# Output of a DFT surrogate

Hg2ZnSe2S (Cmc2_1), T/K = 300 by ML-r²SCAN+rVV10 => median phonon group velocity (heat-carrying modes) 1.32 km/s
SrGePdP2 (I-4m2) by ML-r²SCAN => maximum plasma frequency 3.39 eV
YAl(BO3)2 (R-3) by ML-r²SCAN => hole effective mass along [001] 4.0 m0
PaAlBr4Cl3F (P1) by ML-r²SCAN => crystal density 3.45 g/cm³